Estimated by a model fitted to DFT

polar orthorhombic HfO2 (Pca21), Y_Hf substitutional defect next to Ca at a site normally held by Hf by surrogate HSE06 → binding energy (Fermi level at the host's own trapped hole's level) 0.76 eV
quartz-type GeO2, C on the O sublattice immediately neighbouring Ta on the Ge sublattice by ML-HSE06 → binding energy (positive if they attract) (between neutral defects) 2.06 eV
bixbyite In2O3, Be atom occupying an In site paired with Ta on the In site by estimated HSE06 → pair binding energy at total charge +1 1.01 eV
wurtzite ZnO, Ge on the Zn sublattice and the N_i defect side by side by ML-HSE06 → complex binding energy, Ge_Zn(+2) + N_i(0) → Ge_Zn–N_i(+2) 0.26 eV
2H-MoS2 (P63/mmc), Ga atom occupying a Mo site beside Ca replacing a Mo atom by ML-HSE06 → charge-neutral pair binding energy 1.12 eV
rock-salt MgO, Te at a site normally held by O as a nearest neighbour of substitutional F on the O site by ML-HSE06 → binding energy (positive if they attract) (F_O(+1) + Te_O(0) → F_O–Te_O(+1)) 0.32 eV
diamond-cubic Ge (Fd-3m), B on Ge's site next to interstitial K by surrogate HSE06 → binding energy in the neutral charge state 1.04 eV
4H-SiC, La on C's site next to interstitial K by surrogate HSE06 → binding energy (attraction positive) for La_C(-1) + K_i(+1) → La_C–K_i(0) 0.93 eV
α-quartz SiO2 (P3221), O vacancy paired with a Cu interstitial by estimated HSE06 → binding energy of the pair in charge state +4 -2.41 eV
zinc-blende CdTe (F-43m), As on the Te sublattice next to one Si atom in place of a host Te atom by ML-estimated HSE06 → binding energy of the complex formed via As_Te(-1) + Si_Te(0) → As_Te–Si_Te(-1) 0.35 eV
monoclinic ZrO2 (P21/c), first-neighbour pair formed by Nb on the Zr sublattice and substitutional Ta on the Zr site by surrogate HSE06 → complex binding energy, Nb_Zr(0) + Ta_Zr(+1) → Nb_Zr–Ta_Zr(+1) 0.06 eV
silicon, Co at an interstitial site in the first coordination shell of an extra Li atom between lattice sites by ML-HSE06 → reaction energy gain for Co_i(0) + Li_i(+1) → Co_i–Li_i(+1) 0.13 eV